Compound; Symmetry; System; Theory; Result
lanthanum copper oxide LaCuO2; P63/mmc; (10-12) surface plane, from the bulk band edges; ML-hybrid DFT (HSE06); ionization energy 5.2 eV
SrBiAlS4; Fddd; -; ML-hybrid DFT (HSE06); estimated band gap Eg 2.6 eV